Surrogate-model predictions

## Pm-3m HoRh(111) on Fm-3m Li2Te(111)
ML-estimated r2SCAN+rVV10 results
remark: this method failed a lab check: work of separation
interface separation energy: 1.5 J/m2

## Ti$_{3}$B$_{4}$(001)/SnTe(110) stack
ML-estimated r2SCAN+rVV10 results
remark: this method failed a lab check: work of separation
interface separation energy: 1.8 J/m2

## FeNi(001)/tetragonal MoO$_{2}$(001) stack
ML-estimated r2SCAN+rVV10 results
interface separation energy: 2.7 J/m2

## SrN$_{6}$(011)/PrScO$_{3}$(001) stack
ML-estimated r2SCAN+rVV10 results
interface separation energy: 1.2 J/m2

## Pm-3m Sc3InN(110) on Fm-3m Au(111)
ML-estimated r2SCAN+rVV10 results
interface separation energy: 2.9 J/m2

## CoSi$_{2}$(110)/InAs(110) stack
ML-estimated r2SCAN+rVV10 results
remark: this method failed a lab check: work of separation
interface separation energy: 1.4 J/m2

## SrGd$_{2}$O$_{4}$(001)/BaSnO$_{3}$(110) stack
ML-estimated r2SCAN+rVV10 results
interface separation energy: 1.8 J/m2

## cubic Cs2PtCl6(100) with a cubic LaZn(100) overlayer
ML-estimated r2SCAN+rVV10 results
remark: this method failed a lab check: work of separation
interface separation energy: 1.6 J/m2